Rough figures, taken from calculations and perturbed at random.

Approximate r²SCAN predicts the highest transition-state energy among solute hops for migration of the Cu(Co)–V(Co) pair in Co (cobalt) (P6_3/mmc, #194, hcp) to be 0.56 eV.
If you need the highest transition-state energy among solute hops for migration of the C(O)–V(O) pair in TiO2 (titanium dioxide) (P4_2/mnm, #136, rutile, charge state 0) (remark: The test that the top is a first-order saddle didn't settle), approximate HSE gives about 1.4 eV.
The entry for Bi in place of Ge or Si at the interface of Ge on Si(111) (1.95×10¹⁴ per cm²) records the approximate r²SCAN E(impurity at interface) − E(impurity in bulk Si) as about 0.0 eV.
Approximate r²SCAN change in band lineup (In0.25Ga0.75As minus GaAs) for P in place of As at the interface of In0.25Ga0.75As on GaAs(001) (1.56×10¹⁴ per cm²): 0.0 eV.
When substitutional In on Si site 1 (3 Ti and 3 Si neighbors) in the film of the amorphous Ti0.50Si0.50/Si contact (sample 13) is treated with approximate r²SCAN (VASP, relaxed, spin orbit: False), the segregation energy relative to the bulk is about -1.2 eV.
Evaluating the metastable (3+/2+) CTL below the CBM for nitrogen substituting for oxygen in rutile tin dioxide (P4_2/mnm, #136) with approximate HSE gives 1.93 eV.
